Estimated by a model fitted to DFT

estimated r2SCAN+rVV10 run on cubic MgPd(110) with a rock-salt InTe(100) overlayer finished: ideal work of separation (W_sep) = 1.34 J m-2
estimated r2SCAN+rVV10 run on C2/m Hf2Te(001) on Fm-3m LaS(100) finished: ideal work of separation (W_sep) = 0.95 J m-2